Rough figures, taken from calculations and perturbed at random

{"formula": "monoclinic hafnium dioxide", "sg": "P21/c", "case": "Ca(Hf)-W(Hf) complex", "xc": "approximate HSE06", "remark": "the host may rearrange around Ca_Hf–W_Hf(+3); the host may rearrange around Ca_Hf(0)", "binding energy Eb (Ca(Hf)^{×} + W(Hf)^{••} + h⁺ ⇌ (Ca(Hf)–W(Hf))^{•••}, energy released on pairing) [eV]": 0.19}
{"formula": "ordered Hf0.5Zr0.5O2", "sg": "Pc", "case": "F(O)-Ta(Hf) complex, chemically ordered alloy", "xc": "approximate HSE06", "binding energy Eb (neutral pair from neutral constituents, energy released on pairing) [eV]": 0.66}
{"formula": "3C-carborundum", "case": "V(Si)-mediated S(Si) diffusion, neutral, unpaired electrons: 2", "xc": "approximate HSE06", "barrier to long-range migration in three dimensions [eV]": 5.03}
{"formula": "2H-aluminium nitride", "case": "Ge(Al)-Ti(Al) complex", "xc": "approximate HSE06", "binding energy Eb (Ge(Al)^{•} + Ti(Al)^{•} ⇌ (Ge(Al)–Ti(Al))^{••}, energy released on pairing) [eV]": -0.45}
{"formula": "hexagonal La2O3", "sg": "P-3m1", "case": "Ge on La's site next to N on O's site", "xc": "approximate HSE06", "remark": "Ge_La–N_O(+5) may not be converged", "(+5/+3) CTL above the VBM [eV]": 2.09}
{"formula": "fcc elemental silver", "case": "V(Ag)-mediated Co(Ag) diffusion", "xc": "approximate r2SCAN", "barrier to long-range migration in three dimensions [eV]": 0.91}
{"formula": "monoclinic ZrO2", "sg": "P21/c", "case": "Al on Zr's site next to Ca on Zr's site", "xc": "approximate HSE06", "remark": "the host may rearrange around Al_Zr–Ca_Zr(-1)", "(−1/−3) CTL above the VBM [eV]": 1.91}
{"formula": "rutile TiO2", "sg": "P42/mnm", "case": "F on O's site next to Nb on Ti's site", "xc": "approximate HSE06", "remark": "sensitive to the host's soft mode", "(+1/0) CTL above the VBM [eV]": 3.03}